# Approximate values from a learned model for real and hypothetical materials (not simulated directly)

With ML-r2SCAN, we obtain for BaAlF5 in P212121, #19 a predicted band-gap energy of 7.7 eV. With ML-r2SCAN+rVV10, we obtain for Sr6N3P in P21/c a bulk modulus K of 51 GPa. Calculations on Vac_K migration in K7O2Cl3 in I4/mmm, #139 (ion charge: 3, path: the easiest) with ML-HSE06 on a learned potential's paths yield an activation barrier for hopping of 0.3 eV. Calculations on amorphous Si57Ti25Mg11Fe7 oxide with ML-r2SCAN+rVV10 (remark: a learned potential made the glass) yield a material density of 2.8 g cm⁻³. Calculations on a (110)-oriented surface of Li3Pt in Fm-3m, #225 with ML-r2SCAN yield a vacuum work function of 3.3 eV. With ML-r2SCAN, quasi-harmonic to first order, we obtain for CuGaO2 in R-3m, #166 a direction-averaged linear expansion coefficient αL(300 K) computed with the r2SCAN functional of 7 ppm/°C. With ML-r2SCAN+rVV10, we obtain for amorphous Bi35La30Pb25Si10 oxide (remark: a learned potential made the glass) a modulus of elasticity of 44 GPa. With ML-r2SCAN, we obtain for a dilute Mo solute in Al in Fm-3m a solution energy referenced to the solute's elemental chemical potential of -0.9 eV.